Machine-learning estimates, not calculations

{"formula": "Pm-3m ScRh3(111) on P4/mmm FePt(001)", "xc": "ML-estimated r2SCAN+rVV10", "ideal work of separation [J m-2]": 4.44}
{"formula": "interface between Ce(111) and TiO2-ended SrTiO3(001) (cubic perovskite type)", "xc": "ML-estimated r2SCAN+rVV10", "remark": "this method failed a lab check: a work of adhesion's change between two substrates", "ideal work of separation [J m-2]": 2.39}
{"formula": "Cu2ZnSiTe4(001) (I-42m) on top of SnF4(001) (I4/mmm)", "xc": "ML-estimated r2SCAN+rVV10", "ideal work of separation [J m-2]": 0.45}
{"formula": "Pnma Co2Si(101) on F-43m InP(111)B", "xc": "ML-estimated r2SCAN+rVV10", "remark": "this method failed a lab check: work of separation", "ideal work of separation [J m-2]": 3.13}
{"formula": "Bi3Se4(0001) (R-3m) on top of Cu3Al(100) (Pmmn)", "xc": "ML-estimated r2SCAN+rVV10", "ideal work of separation [J m-2]": 1.01}
{"formula": "Ag2SiO3(001) (P2_12_12_1) on top of BAsO4(100) (I-4)", "xc": "ML-estimated r2SCAN+rVV10", "ideal work of separation [J m-2]": 1.57}
{"formula": "interface between Pb(111) and ThO2(111) (fluorite type)", "xc": "ML-estimated r2SCAN+rVV10", "remark": "this method failed a lab check: a work of adhesion's change between two substrates", "ideal work of separation [J m-2]": 0.4}
{"formula": "TmTl(100) (Pm-3m) on top of La(100) (Fm-3m)", "xc": "ML-estimated r2SCAN+rVV10", "ideal work of separation [J m-2]": 2.43}
{"formula": "PbO(100) (Pbcm) on top of KAgO(101) (I4/mmm)", "xc": "ML-estimated r2SCAN+rVV10", "ideal work of separation [J m-2]": 0.41}
{"formula": "BP(110) (F-43m) on top of Sr2PdO3(001) (Immm)", "xc": "ML-estimated r2SCAN+rVV10", "ideal work of separation [J m-2]": 0.58}
{"formula": "CoGe2(110) (Cmce) on top of TaB(010) (Cmcm)", "xc": "ML-estimated r2SCAN+rVV10", "ideal work of separation [J m-2]": 4.72}
{"formula": "TiSi2(001) (Cmcm) on top of YSi2(001) (I4_1/amd)", "xc": "ML-estimated r2SCAN+rVV10", "ideal work of separation [J m-2]": 2.09}
{"formula": "LuPd(100) (Pm-3m) on top of RbCl(100) (Fm-3m)", "xc": "ML-estimated r2SCAN+rVV10", "remark": "this method failed a lab check: work of separation", "ideal work of separation [J m-2]": 0.36}
{"formula": "V(110) on LaPO4(010) (monazite structure)", "xc": "ML-estimated r2SCAN+rVV10", "remark": "this method failed a lab check: a work of adhesion's change between two substrates", "ideal work of separation [J m-2]": 0.97}
{"formula": "CuAl2(110) (I4/mcm) on top of V(100) (Im-3m)", "xc": "ML-estimated r2SCAN+rVV10", "ideal work of separation [J m-2]": 3.93}
{"formula": "YPt2(100) (Fd-3m) on top of TiO2(112) (I4_1/amd)", "xc": "ML-estimated r2SCAN+rVV10", "remark": "this method failed a lab check: work of separation", "ideal work of separation [J m-2]": 2.24}
{"formula": "HfSiS(001) (P4/nmm) on top of Nb2AlC(0001) (P6_3/mmc)", "xc": "ML-estimated r2SCAN+rVV10", "ideal work of separation [J m-2]": 2.69}
{"formula": "CuAl2(110) (I4/mcm) on top of Cu2O(110) (Pn-3m)", "xc": "ML-estimated r2SCAN+rVV10", "remark": "this method failed a lab check: work of separation", "ideal work of separation [J m-2]": 2.21}
{"formula": "NbIr(110) (P4/mmm) on top of GaSb(100) (F-43m)", "xc": "ML-estimated r2SCAN+rVV10", "remark": "this method failed a lab check: work of separation", "ideal work of separation [J m-2]": 2.9}
{"formula": "P4/mcc TaTe4(100) on C2/m NbAs2(001)", "xc": "ML-estimated r2SCAN+rVV10", "ideal work of separation [J m-2]": 1.25}
{"formula": "Hf3Ge2(110) (P4/mbm) on top of Li(110) (Im-3m)", "xc": "ML-estimated r2SCAN+rVV10", "ideal work of separation [J m-2]": 2.12}
{"formula": "Ir2Si(001) (Pnma) on top of CaPtF6(01-12) (R-3)", "xc": "ML-estimated r2SCAN+rVV10", "remark": "this method failed a lab check: work of separation", "ideal work of separation [J m-2]": 0.87}
{"formula": "interface between Cu(111) and CaTiO3(100) (orthorhombic perovskite type)", "xc": "ML-estimated r2SCAN+rVV10", "remark": "this method failed a lab check: a work of adhesion's change between two substrates", "ideal work of separation [J m-2]": 0.89}
{"formula": "TiTe2(0001) (P-3m1) on top of FeAl6(001) (Cmcm)", "xc": "ML-estimated r2SCAN+rVV10", "ideal work of separation [J m-2]": 0.85}